Surrogate-model predictions

We ran ML-HSE06 on As on In's site next to Sn on Zn's site in InGaZnO4 [P2/m] (an ordered alloy) (remark: shallow levels aren't counted) and found that its E(+4/+2) − E_VBM is 1.89 eV.

We ran estimated HSE06 on Ni at an interstitial site next to substitutional Cl on the Si site in silicon and found that its binding energy of the pair in charge state +3 is 0.09 eV.

When Sc in interstitial configuration [+3] in β-Ga2O3 is calculated with ML-r2SCAN, the activation energy for migration is 0.85 eV.

We ran ML-estimated HSE06 on La on Si's site next to interstitial N in 4H-SiC and found that its association energy for La_Si(+1) + N_i(+1) → La_Si–N_i(+2) is 0.91 eV.

When F substituting S and migrating via a S vacancy, q = +3 in ZnS (zinc-blende) is calculated with surrogate HSE06, the kinetic barrier to long-range diffusion is 1.64 eV.

We ran estimated r2SCAN on the 0 state of the interstitial Pd atom in YF3 [Pnma] (orthorhombic) and found that its rate-limiting migration barrier is 0.79 eV.

When vacancy-mediated Cu_Be (V_Be partner), q = -2 in BeO [P63mc] (wurtzite) is calculated with estimated HSE06, the hopping barrier for long-range diffusion is 1.93 eV.

We ran estimated HSE06 on one Fe atom in an interstitial position with the Mg_Zn substitutional defect as its nearest neighbour in zincite (ZnO) and found that its binding energy (positive if they attract) (Mg_Zn(0) + Fe_i(+1) → Mg_Zn–Fe_i(+1)) is 0.03 eV.